Learned estimates of DFT results:

Compound & Space group & Method & Result \\
\hline
orthorhombic WFeAg$_2$ intermetallic & Amm2 & ML-r2SCAN & estimated band gap E$_g$ 0.0 eV \\
monoclinic H$_8$C$_5$BrNO$_5$ & Pc & ML-r²SCAN+rVV10 & m$_h$* 6 m_0 \\